Surrogate-model predictions

I-42m Cu2CdSiTe4(103)/C2/m AlNbO4(001) interface by surrogate r2SCAN+rVV10 -> interfacial work of separation 0.3 J/m2
I4/mcm Ta5Ge3(110)/Fddd TiGe2(001) interface by surrogate r2SCAN+rVV10 -> interfacial work of separation 3.8 J/m2
P-3m1 Ta2C(01-11)/Pm-3m ScPt3(100) interface by surrogate r2SCAN+rVV10 -> interfacial work of separation 4.8 J/m2
I4/mmm In(110)/I4/mcm Fe2B(001) interface by surrogate r2SCAN+rVV10 -> interfacial work of separation 2.6 J/m2
Fm-3m HfB12(110)/Pm-3m BaSnO3(110) interface by surrogate r2SCAN+rVV10 (remark: this method failed a lab check: work of separation) -> interfacial work of separation 3.3 J/m2
I-42d SiO2(001) on P-421m AgYTe2(100) by surrogate r2SCAN+rVV10 -> interfacial work of separation 1.4 J/m2
P63/mmc Zr(10-11)/Pm-3m Ti3InN(100) interface by surrogate r2SCAN+rVV10 -> interfacial work of separation 3.7 J/m2
Pnma Sb2Se3(101)/R-3m KHoS2(10-14) interface by surrogate r2SCAN+rVV10 -> interfacial work of separation 0.4 J/m2
Pm-3m LaZn(111)/Pm-3m YMg(110) interface by surrogate r2SCAN+rVV10 -> interfacial work of separation 1.9 J/m2
Fm-3m HoS(100) on Cmcm YSi(010) by surrogate r2SCAN+rVV10 -> interfacial work of separation 1.2 J/m2
Pm-3m Ti3AlC(100)/Im-3m Ra(110) interface by surrogate r2SCAN+rVV10 -> interfacial work of separation 1.3 J/m2
I4/mmm Pt2Si(101)/I-42d AgGaSe2(101) interface by surrogate r2SCAN+rVV10 (remark: this method failed a lab check: work of separation) -> interfacial work of separation 1.2 J/m2